Estimates, from a fitted model

For each compound: ML-estimated band-gap energy [eV]; ML-estimated Debye temperature θ_D [K]
Tl0.95K0.05BS3: 2.41 186
Fe$_{3}$Sb$_{2}$Se$_{3}$ [R$\bar{3}$m]: 0.37 315
Cd$_{3}$TlAs$_{2}$Cl$_{3}$ [Pbcm]: 1.99 167
Rb12MnCd2I2O14: 2.31 212
Ba$_{2}$As$_{1.3}$Bi$_{0.7}$Se$_{5}$: 1.23 191
Cu$_{3}$As$_{0.45}$Sb$_{0.55}$S$_{4}$: 1.02 311
Cu$_{0.02}$Mn$_{2.98}$TeO$_{6}$: 2.63 429
AsH$_{12}$C$_{4}$Br: 5.06 224
Cd7Tl4Si2SSe12: 1.95 152
ScTlO2: 2.55 313
K2SmI6As5O30: 4.01 272
CaCsAs: 1.60 172
H3Ru0.16C1.84O: 3.62 307
FeSbS$_{2}$Cl: 1.33 242
Zn$_{4}$MgSTe$_{4}$: 2.40 229
NbKS$_{2}$O$_{7}$: 3.73 303
KSiB$_{3}$O$_{7}$ [Pna2$_{1}$]: 7.31 594
BaNdTe$_{3}$Ag: 1.47 173
TiS0.9Al0.1O5: 3.33 496
W$_{3}$CsNaO$_{10}$: 3.46 294
LaIrO3: 1.21 346
OsF4: 1.50 223
La$_{4}$Sb$_{3}$Rh$_{3}$Au$_{2}$O$_{21}$: 1.83 365
ZnZr$_{0.52}$P$_{0.48}$S$_{3}$: 2.58 272
TiNaAsO$_{5}$ [Pna2$_{1}$]: 3.31 495
Rb2SrSb2S11: 2.21 198
ordered Zn$_{0.75}$Mg$_{0.25}$Se: 2.97 268
Zn$_{0.64}$Cd$_{2.36}$P$_{2}$: 0.82 236
K$_{0.06}$Rb$_{0.94}$Tb$_{2}$CuSe$_{4}$ [Cmcm]: 1.59 219
CdCe$_{3}$GeAs$_{5}$: 0.66 250
Gd$_{2}$I$_{4}$O$_{13}$: 4.37 245
CrBaTeO$_{6}$: 1.82 358